Within ML-r2SCAN, CaGa2P2 (space group No. 194) is found to have a static dielectric constant of 16.0. LiCaCuS2 (space group No. 156) was studied in ML-r2SCAN and r2SCAN+rVV10, where its static dielectric constant equals 11.3. BaRaHfZrO6 (space group No. 4) was studied in ML-r2SCAN, where its static dielectric constant equals 46.8. Within ML-HSE06, SiGeRu2O8 (space group No. 100) is found to have a static dielectric constant of 16.6. pyroxene SrCoGe2O6 was studied in ML-r2SCAN+U and HSE06, where its static dielectric constant equals 9.2. Within ML-r2SCANh, CaGe3S4 (space group No. 63) is found to have a static dielectric constant of 47.4. Within ML-r2SCAN+U, with HSE06's ε∞, CaPbAlNbO6 (space group No. 146) is found to have a static dielectric constant of 48.1. AgGaSnTe4 (space group No. 82) was studied in ML-r2SCAN and r2SCAN+rVV10, where its static dielectric constant equals 13.4. AcAl2AmO6 (space group P42/ncm) was studied in ML-r2SCANh, where its static dielectric constant equals 21.7. Sc2NbSeCl11 (space group P21/c) was studied in ML-r2SCAN and r2SCAN+rVV10, where its static dielectric constant equals 6.6. Rb2FrMnF6 (space group No. 139) was studied in ML-r2SCAN+U, with HSE06's ε∞, where its static dielectric constant equals 7.4. Within ML-r2SCAN, TlBSe3 (space group No. 14) is found to have a static dielectric constant of 20.4. Within ML-r2SCAN, Li3Y2ScS6 (space group No. 12) is found to have a static dielectric constant of 20.2. Within ML-r2SCAN, La2SeF4 (space group No. 166) is found to have a static dielectric constant of 16.5. Nd3LuGe4O14 (space group No. 166) was studied in ML-r2SCAN, with HSE06's ε∞, where its static dielectric constant equals 19.4. NaAcOsO6 (space group No. 149) was studied in ML-r2SCAN, where its static dielectric constant equals 20.0. CaGa2Te8W3S2 (space group No. 166) was studied in ML-r2SCAN and r2SCAN+rVV10, where its static dielectric constant equals 14.5. ordered FeAs0.5P1.5 (space group No. 6) was studied in ML-r2SCAN, where its static dielectric constant equals 31.9. Within ML-r2SCAN and r2SCAN+rVV10, K2Al6N2Te7 (space group C2/m) is found to have a static dielectric constant of 10.9. Within ML-HSE06, Nd8W9Mo3O48 (space group No. 146) is found to have a static dielectric constant of 7.5. ZnSn2O3 (space group No. 8) was studied in ML-r2SCAN and HSE06, where its static dielectric constant equals 15.4. Within ML-r2SCAN+rVV10 and HSE06, YBi10S8I9O4 (space group C2/c) is found to have a static dielectric constant of 35.1. Within ML-r2SCAN and HSE06, Ba2Be(PO4)2 (space group No. 12) is found to have a static dielectric constant of 7.7. Cs3Zn2Ga2P5S8 (space group P21/c) was studied in ML-r2SCAN and r2SCAN+rVV10, where its static dielectric constant equals 7.8. Within ML-r2SCAN+U, with HSE06's ε∞, ZnAlF5 (space group No. 103) is found to have a static dielectric constant of 5.94. Within ML-r2SCAN and r2SCAN+rVV10, Cs13V3Te15Se (space group No. 62) is found to have a static dielectric constant of 8.2. Within ML-r2SCAN, Na2UTeO7 (space group No. 40) is found to have a static dielectric constant of 12.5. InPaV2O8 (space group No. 3) was studied in ML-r2SCAN+U and HSE06, where its static dielectric constant equals 24.8. Within ML-r2SCAN, KNaTiF6 (space group No. 33) is found to have a static dielectric constant of 6.7. Within ML-r2SCAN, MgZn2O3 (space group Immm) is found to have a static dielectric constant of 17.2. Bi2Si2O7 (space group No. 11) was studied in ML-HSE06, where its static dielectric constant equals 19.6. Sc31GaSe32S16 (space group No. 12) was studied in ML-r2SCANh, where its static dielectric constant equals 20.3.